Estimated by a model fitted to DFT

bcc V(111)/hexagonal TaSi2(0001)
functional: surrogate r2SCAN+rVV10
work of interfacial separation: 4.8 J/m²

anti-ThCr2Si2-type Gd2BiO2(001)/tetragonal W2B(001)
functional: surrogate r2SCAN+rVV10
work of interfacial separation: 3.83 J/m²

B2 PrMg(111)/SiC(111)A [F-43m]
functional: surrogate r2SCAN+rVV10
remark: this method failed a lab check: work of separation
work of interfacial separation: 3.75 J/m²

B2 HoRh(110)/tetragonal Mo3B2(100)
functional: surrogate r2SCAN+rVV10
work of interfacial separation: 3.66 J/m²

α-MoGe2(001)/cubic CoSi(110)
functional: surrogate r2SCAN+rVV10
work of interfacial separation: 3.62 J/m²

hexagonal AuSn(0001)/CrB-type NiB(111)
functional: surrogate r2SCAN+rVV10
work of interfacial separation: 2.11 J/m²

RuAl(110) on SnO2(101) (rutile structure)
functional: surrogate r2SCAN+rVV10
remark: this method failed a lab check: a work of adhesion's change between two substrates
work of separation (WoS): 2.68 J/m²

orthorhombic Ag3Sn(100)/rock-salt MgO(100)
functional: surrogate r2SCAN+rVV10
remark: this method failed a lab check: work of separation
work of interfacial separation: 0.58 J/m²

MoC(10−11) covered by Ta(110)
functional: surrogate r2SCAN+rVV10
remark: this method has passed no lab check, and failed one on pairs that react
work of separation (WoS): 5.15 J/m²

bcc W(110)/cubic ZnSe(111)B
functional: surrogate r2SCAN+rVV10
remark: this method failed a lab check: work of separation
work of interfacial separation: 2.2 J/m²

tetragonal BaNb7O9(001)/zinc-blende ZnTe(110)
functional: surrogate r2SCAN+rVV10
remark: this method failed a lab check: work of separation
work of interfacial separation: 0.58 J/m²

L12 ThRh3(100)/fcc Th(111)
functional: surrogate r2SCAN+rVV10
work of interfacial separation: 5 J/m²

tetragonal HfH2(112)/rock-salt ErAs(100)
functional: surrogate r2SCAN+rVV10
work of interfacial separation: 1.57 J/m²

B2 TiRe(110)/trigonal BaMg2P2(0001)
functional: surrogate r2SCAN+rVV10
remark: this method failed a lab check: work of separation
work of interfacial separation: 1.99 J/m²

tetragonal BaNb4O6(100)/cubic YP(100)
functional: surrogate r2SCAN+rVV10
work of interfacial separation: 2.04 J/m²

Y2O3(110) covered by Rh(001)
functional: surrogate r2SCAN+rVV10
remark: this method failed a lab check: a work of adhesion's change between two substrates
work of separation (WoS): 1.76 J/m²

NbN(001) covered by Pb(001)
functional: surrogate r2SCAN+rVV10
remark: this method has passed no lab check, and failed one on pairs that react
work of separation (WoS): 0.95 J/m²

I4/mmm Gd2BiO2(101) on Cmcm ZrTe5(010)
functional: surrogate r2SCAN+rVV10
work of interfacial separation: 0.85 J/m²

orthorhombic NdGaO3(100)/rhombohedral RbTmO2(10-14)
functional: surrogate r2SCAN+rVV10
work of interfacial separation: 1.25 J/m²

Hf-ended SrHfO3(010) covered by CuPd(110)
functional: surrogate r2SCAN+rVV10
remark: this method failed a lab check: a work of adhesion's change between two substrates
work of separation (WoS): 1.39 J/m²

orthorhombic BaAg2(011)/hexagonal TaS2(0001)
functional: surrogate r2SCAN+rVV10
work of interfacial separation: 1.54 J/m²

hexagonal NbSe2(0001)/tetragonal MnAl(001)
functional: surrogate r2SCAN+rVV10
work of interfacial separation: 1.82 J/m²

SiC(110) [F-43m]/cubic antiperovskite Ca3PN(110)
functional: surrogate r2SCAN+rVV10
work of interfacial separation: 1.59 J/m²

orthorhombic Ni2Ge(100)/hexagonal WN(10-12)
functional: surrogate r2SCAN+rVV10
work of interfacial separation: 3.88 J/m²